Surrogate-model predictions

θ-alumina, Hᵢ-La_Al associate | estimated HSE06 (remark: shallow levels aren't counted) | double donor level (+2/+1) above E_v 0.11 eV
hexagonal gallium nitride, Coᵢ-Ca_Ga associate | ML-estimated HSE06 | binding energy of the complex for n-type limit, E_F = E_c (> 0 is attractive) 0.81 eV
periclase (magnesium oxide), Cuᵢ-As_O associate | ML-estimated HSE06 | binding energy of the complex for As_O⁰ + Cuᵢ⁺² ⇌ (As_O–Cuᵢ)⁺² (> 0 is attractive) 0.95 eV
fluorite calcium fluoride, Ga_Ca-Be_Ca associate | surrogate HSE06 (remark: shallow levels aren't counted) | triple donor level (+3/+2) below E_c 9.09 eV
HfO2 in Pca21, Al on Hf's site next to interstitial Cr | ML-predicted HSE06 (remark: shallow levels aren't counted) | triple acceptor level (-2/-3) above E_v 5.58 eV
rutile germanium dioxide, Ga_O-C_O associate | ML-estimated HSE06 | binding energy of the complex for E_F = E_v + E_g/2 (> 0 is attractive) 3.29 eV
bixbyite scandium oxide in Ia-3, cubic, diffusion of scandium-site hafnium via scandium vacancies, -2 charge state | ML-r²SCAN | migration barrier 3.29 eV
IGZO in P2/m, monoclinic, pair made of vanadium in an interstitial position and fluorine at the oxygen position, an ordered alloy | surrogate HSE06 | binding energy of the complex for F_O⁺¹ + vanadiumᵢ⁺³ ⇌ (F_O–vanadiumᵢ)⁺⁴ (> 0 is attractive) -1.04 eV